Surrogate-model predictions

ML-r2SCAN+rVV10 run on Pnma SnS(100) on P6322 BaAl2O4(0001) finished: work of separation = 0.6 J m-2
ML-r2SCAN+rVV10 run on YB₄(100) (P4/mbm) with a RuB₂(110) (Pmmn) overlayer finished: work of separation = 2.7 J m-2
ML-r2SCAN+rVV10 run on Sr₂TiO₄(110) (I4/mmm) with a Zr₂InN(10-10) (P6₃/mmc) overlayer (remark: this method failed a lab check: work of separation) finished: work of separation = 1.1 J m-2
ML-r2SCAN+rVV10 run on Pd(111) on Sr-ended SrHfO3(101) (orthorhombic perovskite structure) (remark: this method failed a lab check: a work of adhesion's change between two substrates) finished: work of separation = 1.2 J m-2
ML-r2SCAN+rVV10 run on ZrO₂(110) (Fm-3m) with a MgF₂(110) (P4₂/mnm) overlayer finished: work of separation = 1 J m-2
ML-r2SCAN+rVV10 run on LuPd(111) (Pm-3m) with a NdSe(100) (Fm-3m) overlayer finished: work of separation = 1.6 J m-2
ML-r2SCAN+rVV10 run on SrGa₄(101) (I4/mmm) with a TiGe₂(111) (Fddd) overlayer finished: work of separation = 1.6 J m-2
ML-r2SCAN+rVV10 run on In(101) (I4/mmm) with a Na(110) (Im-3m) overlayer finished: work of separation = 0.9 J m-2
ML-r2SCAN+rVV10 run on Pm-3m MgPd(110) on P63/mmc MoTe2(0001) (remark: this method failed a lab check: work of separation) finished: work of separation = 0.9 J m-2
ML-r2SCAN+rVV10 run on Al(111) (Fm-3m) with a Ho(10-10) (P6₃/mmc) overlayer finished: work of separation = 2.5 J m-2
ML-r2SCAN+rVV10 run on CaSO₄(100) (Cmcm) with a W₂C(101) (Pbcn) overlayer (remark: this method failed a lab check: work of separation) finished: work of separation = 1 J m-2
ML-r2SCAN+rVV10 run on VIr₃(111) (Pm-3m) with a ScSe(100) (Fm-3m) overlayer finished: work of separation = 2.6 J m-2